Estimated by a model fitted to DFT

monoclinic HfO₂, complex of the oxygen self-interstitial and a phosphorus substitutional on hafnium by estimated HSE => binding energy (positive if they attract) (P_Hf(+1) + O_i(+2) → P_Hf–O_i(+3)) 0.31 eV